Estimated by a model fitted to DFT

surrogate HSE gives C-vacancy-assisted migration of C-site vanadium in hexagonal SiC (space group No. 186) (4H, doubly negative) a migration barrier of 3.99 eV.